Rough figures, taken from calculations and perturbed at random

Within approximate HSE06 hybrid DFT, the indium-calcium pair (In_Ga–Ca_Ga) in beta-gallium oxide [C2/m] is found to have a binding energy of the complex (isolated defects minus complex) for (Ca_Ga-In_Ga) (q = -1) from Ca_Ga (q = -1) + In_Ga (q = 0) of -0.1 eV.
Interstitial beryllium (Be_i) diffusion in α-quartz silica (q=+2) was studied in approximate HSE06 hybrid DFT, where its barrier to migration in the [0 0 1] direction equals 0.41 eV.
Within approximate HSE06 hybrid DFT, interstitial nitrogen (N_i) diffusion in gallium arsenide (q=-1) is found to have a three-dimensional migration energy of 2.09 eV.
Within approximate HSE06 hybrid DFT, Y on Ti's site next to interstitial H in anatase TiO2 [I41/amd] is found to have a trap level E_t − E_v (+/0) of 0.98 eV.
The oxygen-tungsten pair (O_i–W_Hf) in monoclinic hafnium oxide was studied in approximate HSE06 hybrid DFT (remark: W_Hf–O_i(-2) is lower with its parts further apart), where its binding energy of the complex (isolated defects minus complex) for (W_Hf-O_i) (q = -2) from W_Hf (q = 0) + O_i (q = -2) equals -0.59 eV.
The silicon-silicon pair (Si_Al–Si_Al) in aluminum arsenide was studied in approximate HSE06 hybrid DFT, where its binding energy of the complex (isolated defects minus complex) for neutral defects equals 0.11 eV.
Within approximate HSE06 hybrid DFT, the yttrium-nitrogen pair (Y_Al–N_O) in α-alumina is found to have a trap level E_t − E_v (+/0) of 2.06 eV.
A vacancy of O next to interstitial H in hexagonal La2O3 [P-3m1] was studied in approximate HSE06 hybrid DFT, where its binding energy of the complex (isolated defects minus complex) for (V_O-H_i) (q = +3) from V_O (q = +2) + H_i (q = +1) equals -0.25 eV.
In migration by the interstitial mechanism in ZrO2 [P21/c] (monoclinic, charge +3) was studied in approximate r2SCAN meta-GGA, where its energy barrier for migration within the (-1 0 2) plane equals 2.13 eV.
The zinc-silicon pair (Zn_Ga–Si_Ga) in monoclinic IGZO [P2/m] (compositionally ordered alloy) was studied in approximate HSE06 hybrid DFT, where its donor ionization energy (+/0) equals 2.6 eV.
The silicon-silicon pair (Si_Sc–Si_Sc) in cubic scandium oxide [Ia-3] was studied in approximate HSE06 hybrid DFT, where its trap level E_t − E_v (3+/2+) equals 0.27 eV.
Interstitial carbon next to silicon-site vanadium in 4H-silicon carbide [P6_3mc] was studied in approximate HSE06 hybrid DFT, where its acceptor ionization energy (0/−) equals 2.15 eV.
Within approximate HSE06 hybrid DFT, the vacancy-oxygen pair (V_B–O_N) in h-boron nitride (remark: v_B(-3) may not be converged; v_B can rearrange into a lower defect) is found to have a binding energy of the complex (isolated defects minus complex) for Fermi level at the conduction band minimum of 4.6 eV.
Within approximate HSE06 hybrid DFT, the fluorine-aluminum pair (F_O–Al_Hf) in monoclinic ordered Hf0.5Zr0.5O2 [Pc] (compositionally ordered alloy) is found to have an acceptor ionization energy (0/−) of 5.04 eV.
The vacancy-aluminum pair (V_Zn–Al_Zn) in zinc telluride was studied in approximate HSE06 hybrid DFT, where its binding energy of the complex (isolated defects minus complex) for neutral defects equals 2.08 eV.
Within approximate r2SCAN meta-GGA, vacancy-mediated nickel diffusion on the copper sublattice in copper is found to have a three-dimensional migration energy of 0.87 eV.
Within approximate HSE06 hybrid DFT, Nb on W's site next to P on Se's site in 2H-WSe2 [P63/mmc] is found to have a binding energy of the complex (isolated defects minus complex) for neutral defects of -0.28 eV.
Bi on Si's site next to C on Si's site in diamond cubic Si [Fd-3m] was studied in approximate HSE06 hybrid DFT, where its binding energy of the complex (isolated defects minus complex) for (Bi_Si-C_Si) (q = -1) from Bi_Si (q = 0) + C_Si (q = 0) + e⁻ equals 0.22 eV.
An oxygen–magnesium divacancy (V_O–V_Mg) in magnesium oxide was studied in approximate HSE06 hybrid DFT, where its trap level E_t − E_v (−/2−) equals 5.23 eV.
Within approximate r2SCAN meta-GGA, vacancy-mediated silicon diffusion on the nickel sublattice in nickel is found to have a three-dimensional migration energy of 1.12 eV.
The tellurium-cadmium pair (Te_P–Cd_Ga) in gallium phosphide was studied in approximate HSE06 hybrid DFT, where its binding energy of the complex (isolated defects minus complex) for neutral defects equals 2.69 eV.
B on Si's site next to N on O's site in HfSiO4 [I41/amd] was studied in approximate HSE06 hybrid DFT (remark: B_Si–N_O(+4) has rearranged away from the named sites), where its trap level E_t − E_v (4+/3+) equals 0.65 eV.
Within approximate r2SCAN meta-GGA, vacancy-mediated carbon diffusion on the oxygen sublattice in rutile tin dioxide (q=0, unpaired electrons: 2) (remark: At the lowest form or the saddle a carrier is only weakly bound, and spreads over much of the supercell) is found to have a barrier to migration in the [0 0 1] direction of 2.07 eV.
Ca on Y's site next to Si on Y's site in cubic Y2O3 [Ia-3] was studied in approximate HSE06 hybrid DFT (remark: some electrons of Si_Y(-2) may be the host's own), where its binding energy of the complex (isolated defects minus complex) for Fermi level at the conduction band minimum equals -0.34 eV.
Within approximate HSE06 hybrid DFT, interstitial H next to interstitial H in bixbyite In2O3 [Ia-3] is found to have a binding energy of the complex (isolated defects minus complex) for (H_i-H_i) (q = +2) from H_i (q = +1) + H_i (q = +1) of -0.44 eV.
Within approximate r2SCAN meta-GGA, interstitial platinum (Pt_i) diffusion in zinc blende boron arsenide (q=0) is found to have a three-dimensional migration energy of 1.02 eV.
Within approximate HSE06 hybrid DFT, N on O's site next to a vacancy of Zn in wurtzite ZnO [P63mc] (remark: N_O–v_Zn can rearrange into a lower defect) is found to have a binding energy of the complex (isolated defects minus complex) for Fermi level at the conduction band minimum of -0.48 eV.
The vacancy-yttrium pair (V_Al–Y_Al) in aluminum nitride was studied in approximate HSE06 hybrid DFT (remark: Y_Al–v_Al can rearrange into a lower defect; v_Al can rearrange into a lower defect), where its binding energy of the complex (isolated defects minus complex) for (Y_Al-V_Al) (q = 0) from Y_Al (q = 0) + V_Al (q = 0) equals 0.19 eV.
Na migration by the interstitial mechanism in Y3Al5O12 [Ia-3d] (garnet, charge +1) was studied in approximate HSE06 hybrid DFT, where its barrier to migration in the [1 -1 1] direction equals 0.7 eV.
Within approximate HSE06 hybrid DFT, As on Si's site next to P on Ge's site in zinc-blende SiGe [F-43m] (an ordered alloy) (remark: As_Si–P_Ge(+2) can rearrange into a lower defect; As_Si–P_Ge can rearrange into a lower defect) is found to have a trap level E_t − E_v (2+/+) of 0.33 eV.
The arsenic-aluminum pair (As_C–Al_C) in diamond (carbon) was studied in approximate HSE06 hybrid DFT, where its binding energy of the complex (isolated defects minus complex) for neutral defects equals 3.21 eV.
Within approximate HSE06 hybrid DFT, F on S's site next to W on Mo's site in 2H-MoS2 [P63/mmc] is found to have an acceptor ionization energy (0/−) of 1.7 eV.